# Machine-learning estimates for known or invented materials (not first-principles results)

We ran ML-r2SCAN+rVV10 on the (213) surface of Sr2Pb (space group I4/mmm) and found that its surface formation energy is 0.6 J/m^2.